Surrogate-model predictions

estimated r2SCAN+rVV10 predicts that monoclinic Ni3Sn4(001) on cubic AlP(110) (remark: this method failed a lab check: work of separation) has an ideal work of separation (W_sep) of 1.2 J/m2.
estimated r2SCAN+rVV10 predicts that cubic GeTe(100) on cubic TiPtGe(100) has an ideal work of separation (W_sep) of 1.9 J/m2.
estimated r2SCAN+rVV10 gives P63/mcm Y5Si3(10-10) on P213 CoSi(100) an ideal work of separation (W_sep) of 3 J/m2.
estimated r2SCAN+rVV10 predicts that α-MoB-structured MoB(110) covered by Au(001) (remark: this method has passed no lab check, and failed one on pairs that react) has a separation work of 2.6 J/m2.
estimated r2SCAN+rVV10 gives trigonal BaZnO2(0001) on β-PbF2(110) an ideal work of separation (W_sep) of 0.8 J/m2.
estimated r2SCAN+rVV10 predicts that cubic YIr2(111) on tetragonal CdZnTe2(100) [zincblende (110)] (remark: this method failed a lab check: work of separation) has an ideal work of separation (W_sep) of 1.8 J/m2.
estimated r2SCAN+rVV10 gives lithium niobate-structured LiTaO3(11−20) covered by Zn(0001) (remark: this method failed a lab check: a work of adhesion's change between two substrates) a separation work of 0.6 J/m2.
estimated r2SCAN+rVV10 gives bcc Li(111) on orthorhombic AlGaN2(100) [wurtzite (11-20)] (remark: this method failed a lab check: work of separation) an ideal work of separation (W_sep) of 1.9 J/m2.
estimated r2SCAN+rVV10 predicts that cubic Pd13Te3(111) on rhombohedral TlSbTe2(01-12) (remark: this method failed a lab check: work of separation) has an ideal work of separation (W_sep) of 2.1 J/m2.
estimated r2SCAN+rVV10 gives tetragonal Hf2Ge(101) on AlB2-type YSi2(10-10) an ideal work of separation (W_sep) of 3 J/m2.
estimated r2SCAN+rVV10 gives rutile IrO2(100) on tetragonal FePt(001) an ideal work of separation (W_sep) of 3.8 J/m2.
estimated r2SCAN+rVV10 predicts that orthorhombic perovskite-structured LaScO3(010) covered by Ru(0001) (remark: this method failed a lab check: a work of adhesion's change between two substrates) has a separation work of 1.5 J/m2.
estimated r2SCAN+rVV10 gives Pnma NdRhO3(001) on Fd-3m Si(100) an ideal work of separation (W_sep) of 2.8 J/m2.
estimated r2SCAN+rVV10 predicts that rhombohedral Y2C(0001) on C15 YRh2(100) has an ideal work of separation (W_sep) of 2.8 J/m2.
estimated r2SCAN+rVV10 predicts that I-42d AgGaSe2(103) on Pm-3m CsBr(110) has an ideal work of separation (W_sep) of 0.3 J/m2.
estimated r2SCAN+rVV10 gives hexagonal LaCu2(0001) on orthorhombic Cd2GeAs4(100) (remark: this method failed a lab check: work of separation) an ideal work of separation (W_sep) of 1.8 J/m2.
estimated r2SCAN+rVV10 gives tetragonal PdHg(111) on cubic SrTiO3(100) (remark: this method failed a lab check: work of separation) an ideal work of separation (W_sep) of 1.1 J/m2.
estimated r2SCAN+rVV10 predicts that tetragonal BaHI(001) on cubic KBr(110) has an ideal work of separation (W_sep) of 0.2 J/m2.
estimated r2SCAN+rVV10 gives cubic Sc3InN(100) on cubic SrF2(110) (remark: this method failed a lab check: work of separation) an ideal work of separation (W_sep) of 0.8 J/m2.
estimated r2SCAN+rVV10 predicts that cubic YIr2(111) on cubic SrF2(111) (remark: this method failed a lab check: work of separation) has an ideal work of separation (W_sep) of 0.8 J/m2.
estimated r2SCAN+rVV10 gives cubic MgPd(110) on orthorhombic SrSn(111) an ideal work of separation (W_sep) of 1.5 J/m2.
estimated r2SCAN+rVV10 predicts that hexagonal Tc(10-10) on orthorhombic Pt2Ge3(100) has an ideal work of separation (W_sep) of 3.5 J/m2.
estimated r2SCAN+rVV10 gives Ruddlesden-Popper Ca3Ti2O7(110) on rhombohedral Ga2O3(01-12) an ideal work of separation (W_sep) of 1.9 J/m2.
estimated r2SCAN+rVV10 predicts that cubic BaNbO3(100) on cubic LuMg(100) has an ideal work of separation (W_sep) of 2.6 J/m2.
estimated r2SCAN+rVV10 predicts that α-BiTaO4(110) on orthorhombic MgSiN2(100) has an ideal work of separation (W_sep) of 1.6 J/m2.
estimated r2SCAN+rVV10 predicts that rhombohedral HgIn(11-20) on fcc Pd(100) has an ideal work of separation (W_sep) of 3.1 J/m2.
estimated r2SCAN+rVV10 gives P4mm BaTiO3(100) on R-3m TlSbTe2(10-14) an ideal work of separation (W_sep) of 0.5 J/m2.
estimated r2SCAN+rVV10 gives P63/mmc V2GaC(0001) on Pnma CuSbS2(001) (remark: this method failed a lab check: work of separation) an ideal work of separation (W_sep) of 3.3 J/m2.
estimated r2SCAN+rVV10 predicts that cubic ZnS(110) on orthorhombic perovskite NaMgF3(001) has an ideal work of separation (W_sep) of 0.7 J/m2.
estimated r2SCAN+rVV10 predicts that delafossite PtCoO2(01-12) on hexagonal Hf(10-11) has an ideal work of separation (W_sep) of 4.7 J/m2.
estimated r2SCAN+rVV10 predicts that ZrSi2-type HfGe2(010) on rhombohedral NaTlO2(10-14) (remark: this method failed a lab check: work of separation) has an ideal work of separation (W_sep) of 3 J/m2.
estimated r2SCAN+rVV10 gives tetragonal ZrSiS(001) on rhombohedral AlF3(01-12) (remark: this method failed a lab check: work of separation) an ideal work of separation (W_sep) of 0.5 J/m2.